## AlAs0.4375P0.0625Sb0.5/In0.25Al0.75Sb on AlAs0.125Sb0.875(001)
ML-HSE06 + spin-orbit coupling results
remark: this method failed a lab check
barrier height for holes going from AlAs0.4375P0.0625Sb0.5 to In0.25Al0.75Sb: -0.4 eV

## P63/m Si3N4(10-10) on Fd-3m Ca2Nb2O7(110)
ML-r²SCAN+rVV10 with HSE06 band edges results
barrier height for holes going from Si3N4 to Ca2Nb2O7: 0.2 eV

## orthorhombic In2Ag3Y3 (Cmcm, orthorhombic)
ML-DFT-r2SCAN results
formation energy from the elements: -0.4 eV atom⁻¹

## Co4As4PdPtO16 (P-1)
ML-r²SCAN+U results
estimated energy gap: 1.5 eV